The ML-estimated thermal conductivity of BaCoNiAs2 takes the value 170 W/mK.
YbTe2Bi2 — ML-estimated thermal conductivity: 0.83 W m⁻¹ K⁻¹
The tabulated ML-estimated lattice constant a of PtSbO0.03Se0.97 (P2_13) is 5.925 angstroms.
Cu2PbO4 is known to have a room-temperature ML-estimated band gap energy of 1.61 electron-volts.
The ML-estimated bandgap of InTe0.63S0.37 is of order 0.64 electronvolts.
Example 2.3. CsTaTe2O7 has an ML-estimated band gap of 4.66 eV.
The ML-estimated electrical resistivity of RbFe2Ge2 is generally given as 96 μΩ cm.
In Cs0.03K0.97LaS2, ML-estimated band gap is 3.7 electron-volts.